Learned estimates of DFT results

Q: What does ML-HSE06 + SOC give for Cu2BeSnTe2Se2 (No. 5)?
A: The m_h* is 0.41 m_0.

Task: estimate the ML-r²SCAN+U result for RbCdTiCl6 (No. 9).
Answer: m_h* 18.3 m_0

Q: What does ML-DFT-r2SCAN give for PbGd2ZrO7 (No. 74)?
A: The m_h* is 1.49 m_0.

Q: What does ML-r²SCAN+rVV10 give for C12H13Br2OV (Cc)?
A: The m_h* is 16.0 m_0.

Task: estimate the ML-r²SCAN, averaged at 300 K, over all directions result for InGa3O6 (No. 8).
Answer: ⟨m_h*⟩ 3.3 m_0

Q: What does ML-DFT-r2SCAN give for AsMoO5 (No. 2)?
A: The m_h* is 4.4 m_0.

Task: estimate the ML-DFT-r2SCAN result for AmF3 (No. 176).
Answer: m_h* 34 m_0

Task: estimate the ML-r²SCAN+rVV10 result for C12H14CdCl2B2 (No. 14).
Answer: m_h* 4.2 m_0

Task: estimate the ML-r²SCAN+rVV10 result for B6H9YO9 (No. 4).
Answer: m_h* 7.4 m_0

Q: What does ML-r²SCAN+rVV10 give for FeSbO2At (P21/m)?
A: The m_h* is 0.82 m_0.

Task: estimate the ML-DFT-r2SCAN result for Mg3V2ZnBi2O12 (No. 148).
Answer: m_h* 5.3 m_0

Q: What does ML-r²SCAN+U give for Rb2CoP4O12 (C2/c)?
A: The m_h* is 19.7 m_0.

Task: estimate the ML-DFT-r2SCAN result for Sr7VSb8N7O18 (No. 146).
Answer: m_h* 21.0 m_0

Task: estimate the ML-DFT-r2SCAN result for Rb2Sr2(CO3)3 (No. 199).
Answer: m_h* 14.5 m_0

Q: What does ML-DFT-r2SCAN give for SrZr4(AsO4)6 (No. 148)?
A: The m_h* is 21.1 m_0.

Q: What does ML-DFT-r2SCAN give for C6H10O5 (No. 5)?
A: The m_h* is 6.9 m_0.

Task: estimate the ML-HSE06 with spin-orbit coupling where it matters, averaged at 300 K, over all directions result for MgHgS2 (P21).
Answer: average hole effective mass (HSE06) 1.26 m_0

Q: What does ML-r²SCAN+rVV10 give for Sb2SF8 (P2/c)?
A: The m_h* is 4.6 m_0.

Task: estimate the ML-r²SCAN+U result for WO(AsO4) (C2/c).
Answer: m_h* 4.2 m_0

Task: estimate the ML-r²SCAN+rVV10, averaged at 300 K result for Cs2KGa2FeF9 (Fm-3m).
Answer: ⟨m_h*⟩ 14.6 m_0

Task: estimate the ML-r²SCAN+rVV10 result for C15H15Tb3O5S (No. 2).
Answer: m_h* 6.3 m_0

Task: estimate the ML-r²SCAN, without spin-orbit coupling, averaged at 300 K, over all directions result for Al7O3N5 (No. 160).
Answer: ⟨m_h*⟩ 2.20 m_0

Q: What does ML-r²SCAN+U+rVV10 give for MgMn2MoO6 (No. 1)?
A: The m_h* is 3.23 m_0.

Task: estimate the ML-r²SCAN+rVV10 result for Cs3YLu3P7Se25 (No. 13).
Answer: m_h* 2.90 m_0